We used a machine-learned model to estimate what the named method would give for every value below; these are not calculations or measurements. Some random noise has been added.

Q: What is the estimated DFT (r2SCAN) bulk-to-interface segregation energy for an extra Hf atom between lattice sites where Ir2Si meets SiGe (110) (remark: an idealized interface)? A: -3.4 eV.
The estimated hybrid DFT (HSE06) data give the pairing energy for neutral defects (energy cost of separating the pair) for the H_i–Cu_Ge complex in zinc-blende SiGe (ordered alloy structure) as about 1.81 eV.
Next is Pt on Ge's site next to interstitial N in diamond-cubic Ge (Fd-3m), where estimated hybrid DFT (HSE06) puts the association energy (positive if bound) for neutral defects at 1.1 eV.
Checked the estimated DFT (r2SCAN) segregation energy per dopant atom for the Pt3Ga/silicon (001) heterointerface hosting an interstitial H atom (remark: an idealized interface) and got -1.0 eV.
The estimated hybrid DFT (HSE06) number for the pair binding energy (energy of the isolated neutral defects minus that of the neutral pair) of a defect pair in monolayer tungsten diselenide with Nb occupying one W site next to the Zr_W substitutional defect is about 0.86 eV.
For reference, the estimated DFT (r2SCAN) relaxed work of separation (cost per unit area of detaching the film, with the impurity on the more favourable face) for the lanthanum (001)/B-terminated aluminium diboride-type titanium diboride (0001) stack with F at 0.29 monolayer coverage between the layers (remark: not checked against measurements) is 3.4 J/m2.
Result for the a-Al0.6Hf0.4O1.7/SiGe (001) heterointerface hosting a single Ga atom replacing Si (remark: an idealized interface; a learned potential made the glass), estimated DFT (r2SCAN) level, interface segregation energy (referenced to the dopant inside the semiconductor, negative if the best interface site attracts it): about 0.0 eV.
Note on a defect pair of a Co interstitial and a native W interstitial (Co_i–W_i) in 2H-tungsten(IV) selenide: association energy (neutral defects, energy cost of separating the pair) with estimated hybrid DFT (HSE06) is 0.5 eV.
The table lists the estimated hybrid DFT (HSE06) association energy (neutral pair from neutral constituents, positive = bound) for a substitutional rhenium impurity at the calcium site complexed with aluminum at an interstitial site in cubic CaF2 (Fm-3m, #225) as 2.11 eV.
For the association energy (energy released on pairing) for neutral pair from neutral constituents of a vacancy–rhenium defect pair (V_{Zn}–Re_{Zn}) in wurtzite OZn, estimated hybrid DFT (HSE06) yields 3.8 eV.
The interface segregation energy obtained with estimated DFT (r2SCAN) for the Al-on-Si substitution at the SiGe (001) face beneath a layer of thallium (remark: an idealized interface) is -0.5 eV.
If estimated DFT (r2SCAN) is used for Li at an interstitial site at the silicon (001) face beneath a layer of Zr2Cu (remark: an idealized interface), the resulting interfacial segregation energy (energy at the preferred interface site, taking the semiconductor interior as zero) is -0.32 eV.
Applied to copper (111) on hafnium oxide (111) (baddeleyite type) with 0.67 ML of H between them (remark: not checked against measurements), estimated DFT (r2SCAN) gives the work of adhesion (energy per area to part the interface into relaxed surfaces, leaving the impurity where the energy is lower) as about 0.2 J/m2.
Property: best-site segregation energy; system: nickel disilicide on germanium (111) with the S-on-Ge substitution at the interface (remark: an idealized interface); estimated DFT (r2SCAN) value: -2.2 eV.
